# Properties predicted by machine learning

ML-r²SCAN run on CsNaCu(CO)4 (C2/c) finished: birefringence = 0.19
ML-r2SCAN, of the electrons alone, at long wavelengths run on NaBa4Mo2B8O18N3 (P42nm) finished: birefringence = 0.05
ML-HSE run on PuMoO5 (Pcca) finished: birefringence = 0.19
ML-r²SCAN run on BaBi2In4S10 (P21/c) finished: birefringence = 0.16
ML-HSE run on Ba3CoRhO6 (C2/c) finished: birefringence = 0.35
ML-r²SCAN run on Ba3ZrTi2O9 (P4mm) finished: birefringence = 0.03
ML-r2SCANh, of the electrons alone, at long wavelengths run on CaCuMg30O32 (P4/mmm) finished: birefringence = 0.02
ML-r²SCAN run on Fr2Mo2O7 (P-1) finished: birefringence = 0.08
ML-HSE run on CaW2O7 (P21) finished: birefringence = 0.11
ML-HSE run on Rb2SnBr4Cl2 (Cc) finished: birefringence = 0.04
ML-HSE06, of the electrons alone, at long wavelengths run on Ag2SrSi3O8 (P21) finished: birefringence = 0.03
ML-r2SCAN, of the electrons alone, at long wavelengths run on LiRa4Sc2B8O18Cl3 (P42nm) finished: birefringence = 0.03
ML-HSE run on Cs7AgPb8 (Pa-3) finished: birefringence = 0.03
ML-HSE run on K6MgBr2Cl6 (Fm-3m) finished: birefringence = 0.00
ML-HSE run on Ca2CuS2F2 (I4/mmm) finished: birefringence = 0.71
ML-r²SCAN run on Ca6Zn6Cu2O13 (Cmc21) finished: birefringence = 0.04